Estimates, from a fitted model

For each compound: ML-estimated elastic constant C33 [GPa]; ML-estimated melting temperature [K]; ML-estimated coefficient of linear thermal expansion [×10⁻⁶ K⁻¹]; ML-estimated shear modulus [gigapascals]; ML-estimated volume per atom [Å³ per atom]
intermetallic Sm2V: 79 1200 12.1 19.9 26
BeAl2Fe2F12: 128 1200 10.7 43.6 11.6
K3.7Li0.3H8N4: 38.1 550 27.1 11.4 13.0
TlLiSe2: 48.8 830 12.4 12.2 26
Yb7LuCo4Ge12: 157 1400 12.9 47.5 18.7
NdPd2As3 (neodymium palladium arsenide): 163 1400 13.8 42.9 19.0
Tl3PO3 [R3m]: 44.2 730 22.3 9.8 19.7
intermetallic MgZn1.96Au0.04 [P63/mmc]: 126 890 22.6 33.4 16.5